Estimated by a model fitted to DFT

When the Sc_Zr-Zr_Hf pair in Hf0.5Zr0.5O2 in hafnia's polar orthorhombic form, with Hf and Zr in alternate (001) planes is calculated with estimated HSE06, the binding energy with pair and constituents neutral is 0.04 eV.
When the Ni_Hf-V_Hf pair with charge +2 in polar orthorhombic HfO2 is calculated with surrogate r2SCAN, the rate-limiting migration barrier is 2.8 eV.
We ran surrogate HSE06 on the nearest-neighbour pair of the Ga-on-O substitution and a single Ge atom replacing Al in alpha-Al2O3 (R-3c) and found that its binding energy (positive if they attract) (Ga_O(-1) + Ge_Al(0) → Ga_O–Ge_Al(-1)) is 2.34 eV.
We ran ML-predicted hybrid DFT (HSE06) on vanadium (V, which isn't a vacancy) on Si's site next to Zn on C's site in 4H-SiC (P63mc) and found that its complex binding energy (energy cost of separating the pair) for (vanadium_Si–Zn_C) (q = -1) from vanadium_Si (q = 0) + Zn_C (q = -1) is 1.7 eV.
We ran ML-r2SCAN on Nb migration by the interstitial mechanism in LaAlO3 (R-3c) (rhombohedral, charge +5) and found that its energy barrier for diffusion (excluding formation) is 3.18 eV.
When F on N's site next to Hf on Ga's site in wurtzite GaN (P63mc) is calculated with estimated HSE06, the binding energy (positive if they attract) (F_N(0) + Hf_Ga(+1) → F_N–Hf_Ga(+1)) is 0.52 eV.
We ran estimated HSE06 on the Si_O-V_O complex in zircon, ZrSiO4 and found that its binding energy (positive if they attract) (Si_O(0) + v_O(0) → Si_O–v_O(0)) is 1.7 eV.
We ran ML-predicted HSE06 on Be substituting for In next to interstitial Li in zinc-blende InP (F-43m) and found that its equilibrium binding energy at mid-gap is 0.41 eV.
When La on interstitial sites [+3] in cubic BN is calculated with surrogate r2SCAN, the migration barrier is 2.88 eV.
When Sc in place of one Al atom paired with interstitial Be in wurtzite AlN is calculated with estimated HSE06 (remark: shallow levels aren't counted), the +2/0 thermodynamic level (from VBM) is 3.75 eV.
When the +1 state of Zn on the Si site paired with a Si vacancy in Si (Fd-3m) (diamond-cubic) is calculated with estimated HSE06, the migration barrier is 1.26 eV.
We ran ML-r2SCAN on the interstitial Ar atom carrying total charge 0 in bixbyite Y2O3 and found that its diffusion barrier is 1.26 eV.
We ran ML-predicted HSE06 on lanthanum at a titanium site paired with strontium replacing a titanium atom in anatase TiO2 (I41/amd) and found that its complex binding energy with E_F at the host's own trapped hole's level is -0.5 eV.
We ran surrogate r2SCAN on interstitial Ti with charge +4 in zinc-blende BAs and found that its migration barrier is 2.66 eV.
We ran surrogate HSE06 on a complex of substitutional arsenic on the zinc sublattice and lutetium replacing a gallium atom in crystalline InGaZnO4, with Ga and Zn ordered in rows and found that its binding energy with the Fermi level at mid-gap is 0.14 eV.
We ran ML-estimated HSE06 on a Br_O substitution paired with O at a Be site in wurtzite BeO (P63mc) (remark: shallow levels aren't counted) and found that its thermodynamic +2/+1 level above the valence band is 1.72 eV.